Estimated by a model fitted to DFT

The Va_Si-C_i complex in quartz (SiO2) (P3221) was studied in ML-estimated HSE06 (remark: shallow levels aren't counted), where its (−/2−) thermodynamic transition level above the valence band edge equals 4.91 eV.